# ML estimates for materials that may not exist (not first-principles results)

With ML-DFT (r2SCAN), we obtain for Ga2MgSiN4 in R-3 a G-modulus of 99 GPa.
Calculations on Ag8SeS3O16 in P-3m1 with ML-hybrid DFT (HSE06) yield an estimated bandgap of 2.55 eV.
With ML-DFT (r2SCAN), we obtain for a neutral Al vacancy in RbAl2Ge2 in I4/mmm (Al-rich) a defect formation enthalpy ΔHf of 0.78 eV.
Calculations on ZnSr2SiS5 in Pbca with ML-r2SCAN+rVV10 yield a conduction-band effective mass of 0.79 mₑ.
With ML-r2SCAN+rVV10, we obtain for glassy Sb37Ge14Te24Se25 (remark: a learned potential made the glass) a formation energy E_f of -0.03 eV/atom.
Calculations on Ru6Ta5Sb in Immm with ML-DFT (r2SCAN) yield an E_form of -0.33 eV/atom.
Calculations on a neutral Hf monovacancy (V_Hf) in ZrHf2O6 in P21/c (Hf-rich conditions) with ML-DFT (r2SCAN) yield a defect formation enthalpy ΔHf of 16.01 eV.
With ML-GW (G0W0@r2SCAN), we obtain for YTb3Li3Sb3Se12 in Pmn21 (remark: 4f levels left out) an estimated bandgap of 1.66 eV.
With ML-DFT (r2SCAN), we obtain for HfScSbO6 in P-31c a mh of 3.4 mₑ.
With ML-DFT (r2SCAN), we obtain for the W–V antisite pair in Mo4W4V in Fmmm (charge: 0) a site-exchange energy for two neighboring atoms of 0.00 eV.
With ML-DFT (r2SCAN), we obtain for Sr4CeO6 in R-3c an E_form of -3.15 eV/atom.
With ML-DFT (r2SCAN), we obtain for the (1 0 1) facet of ZrMgN2 in I41/amd (from the bulk band edges) an ionization potential of 4.17 eV.